# Estimates from a network trained on simulations for known or invented materials

crystal  method  specific interface energy γi [J/m²]
MoN contact to ZnTe(001)  ML-DFT (r2SCAN)  -2.22
Y3Si5 contact to β-Ga2O3(001)  ML-DFT (r2SCAN)  -2.51
WIr contact to InAs(110)  ML-DFT (r2SCAN)  1.32
LaGe contact to AlN(0001)  ML-DFT (r2SCAN)  1.69
FeGe contact to ZnS(001)  ML-DFT (r2SCAN)  1.54
NbRh contact to Ge(111)  ML-DFT (r2SCAN)  0.18
ZrRu contact to AlGaN2(000-1)  ML-DFT (r2SCAN)  1.30
Pt3Sn contact to SiGe(110)  ML-DFT (r2SCAN)  -0.92
LuSi contact to ZnS(110)  ML-DFT (r2SCAN)  -1.15
PtGe contact to CdZnTe2(001)  ML-DFT (r2SCAN)  0.80
NbPtSi on SiGe(110)  ML-DFT (r2SCAN)  1.11
Y2Au contact to ZnO(0001)  ML-DFT (r2SCAN)  -5.98
HfOs contact to GaN(10-10)  ML-DFT (r2SCAN)  1.05
ScAg4 contact to AlAs(001)  ML-DFT (r2SCAN)  0.45
ZrGa2 contact to ZnO(000-1)  ML-DFT (r2SCAN)  -1.99
Hf5Ge3 contact to c-BN(001)  ML-DFT (r2SCAN)  3.10